Estimates for ideal, clean interfaces

Pb2OClF (010) deposited on TiCoSb (100); estimated r2SCAN+rVV10; work of separation 1 J/m²
ferroelectric orthorhombic HfO2 (110) deposited on Cu3NbSe4 (110); estimated r2SCAN+rVV10; work of separation 0.87 J/m²